Surrogate-model predictions

Crystal  Method  Remark  Work of separation [J/m²]
MoN(10$\bar{1}$0) [P6$_3$mc] on top of Ba$_2$ZnO$_3$(001) [C2/c]  ML-r2SCAN+rVV10  this method failed a lab check: work of separation  1.82
FePt(101) [P4/mmm] on top of Cu$_2$GeTe$_3$(010) [Imm2]  ML-r2SCAN+rVV10  -  1.56
Sc$_3$InN(110) [Pm$\bar{3}$m] on top of ScGe(111) [Cmcm]  ML-r2SCAN+rVV10  -  1.88
Pm-3m NbRh3(111) on P6/mmm SrAg5(0001)  ML-r2SCAN+rVV10  -  3.05
CaPtO$_3$(011) [Cmcm] on top of ZrS$_2$(0001) [P$\bar{3}$m1]  ML-r2SCAN+rVV10  -  0.7
P21/c Co2Al9(011) on R-3m Ti5Al2C3(0001)  ML-r2SCAN+rVV10  -  3.86
P-3m1 BaMg2Bi2(10-11) on I4/mmm Sr4As2O(001)  ML-r2SCAN+rVV10  -  0.91
I-42d CuBSe2(101) on C2/c LaNbO4(010)  ML-r2SCAN+rVV10  -  0.66
P63/mmc Os(0001) on Pa-3 PdSb2(111)  ML-r2SCAN+rVV10  -  2.96
Pm-3m TiIr3(100) on P4/nmm TaMoN(001)  ML-r2SCAN+rVV10  -  3.22
Ni(111)/Sr-terminated SrZrO$_3$(010) (orthorhombic perovskite type) interface  ML-r2SCAN+rVV10  this method failed a lab check: a work of adhesion's change between two substrates  1.3
Bi$_2$S$_3$(100) [Pnma] on top of AgI(110) [F$\bar{4}$3m]  ML-r2SCAN+rVV10  -  0.28
Fm-3m Ag(111) on Pm-3n V3Sb(100)  ML-r2SCAN+rVV10  -  2.26
Cs$_2$P$_3$(111) [Fmmm] on top of C(111) [Fd$\bar{3}$m]  ML-r2SCAN+rVV10  -  0.84
C2/m Ga4GeO8(20-1) on R-3m Sb2Te3(0001)  ML-r2SCAN+rVV10  -  0.32
Hf$_3$Te$_2$(001) [I4/mmm] on top of Ti$_2$AlN(0001) [P6$_3$/mmc]  ML-r2SCAN+rVV10  -  2.04